PbUCl6 (P-31c) by ML-r2SCAN+U+rVV10 and HSE06 => static dielectric constant ε0 10.1
CsRbNaSb (P-3m1) by ML-r2SCAN and r2SCAN+rVV10 => static dielectric constant ε0 11.4
In6Ag6Te9SeS2 (P-1) by ML-r2SCAN and r2SCAN+rVV10 => static dielectric constant ε0 12.6
Al25Sb6As9S15 (P31c) by ML-DFT-r2SCAN => static dielectric constant ε0 8.8
NaLuW2O8 (sodium lutetium double tungstate) (P2/c) by ML-DFT-r2SCAN => static dielectric constant ε0 12.7
CsLiMnTe2 (I-4m2) by ML-r2SCAN+rVV10 and HSE06 => static dielectric constant ε0 8.2
CaS3O9 (P21) by ML-DFT-r2SCAN => static dielectric constant ε0 5.21
Mn2Ti3O8 (C2/m) by ML-r2SCAN+U and HSE06 => static dielectric constant ε0 37.9
Ga7Co3As4O25 (Pnma) by ML-DFT-r2SCAN => static dielectric constant ε0 12.0
cubic zirconium vanadate (Pa-3) by ML-r2SCAN+U => static dielectric constant ε0 17.1
ZnBSbTe (R3m) by ML-DFT-HSE06 => static dielectric constant ε0 11.5
CaTl2O4 (Fd-3m) by ML-DFT-HSE06 => static dielectric constant ε0 12.2
RbY3Cr4F18 (Pmn21) by ML-r2SCAN+U and HSE06 => static dielectric constant ε0 7.8
Sb2TeS2 (R-3m) by ML-r2SCAN and r2SCAN+rVV10 => static dielectric constant ε0 204
Rb4CdV5O15F (P4) by ML-DFT-r2SCAN => static dielectric constant ε0 10.3
Ga4V2O11 (P213) by ML-DFT-r2SCAN => static dielectric constant ε0 8.9
K2Ca3Si3O10 (P-1) by ML-DFT-r2SCAN => static dielectric constant ε0 8.7
BaSr2WO6 (C2/m) by ML-r2SCAN+U and HSE06 => static dielectric constant ε0 21.2
FeSb2S4 (Pnma) by ML-HSEsol => static dielectric constant ε0 32.6
Ta2Te2O11 (P21/c) by ML-PBE0 => static dielectric constant ε0 20.8
NdCrSeO6 (P21/c) by ML-r2SCAN+U and HSE06 => static dielectric constant ε0 12.7
Li2AcInSe4 (I-42m) by ML-DFT-r2SCAN => static dielectric constant ε0 13.9
RbTaO3 (rubidium tantalate) (Pm-3m) by ML-r2SCAN and HSE06 => static dielectric constant ε0 92
NaBS2 (R-3c) by ML-DFT-r2SCAN => static dielectric constant ε0 8.3